SrMgGeSe4 (#40)
functional: ML-r2SCAN+rVV10 and r2SCAN
elastic stiffness C44: 19.3 GPa

Nb12GaFe2Ni15 (#166)
functional: ML-r²SCAN
elastic stiffness C44: 78.9 GPa

Mn2SbP (I-42d)
functional: ML-r2SCAN+rVV10
elastic stiffness C44: 26.6 GPa

K3Ca2Ag3Sn9Pt (#8)
functional: ML-r²SCAN
elastic stiffness C44: 17.5 GPa

La3CuGa3Sn2 (#189)
functional: ML-r²SCAN
elastic stiffness C44: 47.4 GPa

Bi8IrRu3O28 (#4)
functional: ML-r2SCAN+U
elastic stiffness C44: 49.0 GPa

Ti3Ga2Sb3 (Pmmm)
functional: ML-r²SCAN
elastic stiffness C44: 56.0 GPa

Ba3SrZn3 (#194)
functional: ML-r²SCAN
elastic stiffness C44: 7.5 GPa

BaDy2BeZnS6 (Pnma)
functional: ML-r2SCAN+rVV10
elastic stiffness C44: 32.9 GPa

Al5Fe2Ag3Se12 (#63)
functional: ML-r2SCAN+rVV10 and r2SCAN
elastic stiffness C44: 10.7 GPa

AgZn2PSe4 (#121)
functional: ML-r²SCAN
elastic stiffness C44: 24.5 GPa

La2RuNi3Rh4 (#115)
functional: ML-r²SCAN
elastic stiffness C44: 51.9 GPa

Sr3Pt (#123)
functional: ML-r²SCAN
elastic stiffness C44: 12.3 GPa

Hf2TiRh9 (P4/mmm)
functional: ML-r²SCAN
elastic stiffness C44: 170.7 GPa

Sc7Zn (#225)
functional: ML-r²SCAN
elastic stiffness C44: 48.7 GPa

CaHfMg2Co (#7)
functional: ML-r²SCAN
elastic stiffness C44: 33.0 GPa

Sr3Ta2Ga2O9 (#174)
functional: ML-r²SCAN
elastic stiffness C44: 38.9 GPa

NiSnZn2 (#123)
functional: ML-r²SCAN
elastic stiffness C44: 28.2 GPa

Pd4Ge4Bi (I4/mmm)
functional: ML-r²SCAN
elastic stiffness C44: 22.2 GPa

Ba2SiP4 (#122)
functional: ML-r²SCAN
elastic stiffness C44: 25.7 GPa

LuAsS4 (#11)
functional: ML-r2SCAN+rVV10
elastic stiffness C44: 11.1 GPa

SrCoP (#129)
functional: ML-r2SCAN+rVV10
elastic stiffness C44: 19.0 GPa

Sc4PtAuGa2 (R-3m)
functional: ML-r²SCAN
elastic stiffness C44: 32.7 GPa

Na5InGe2 (P1)
functional: ML-r²SCAN
elastic stiffness C44: 10.3 GPa